Q: What does ML-r²SCAN give for the K2(Pt3)I(10-14) surface (space group R-3m, No. 166)?
A: The surface formation energy is 0.4 J/m².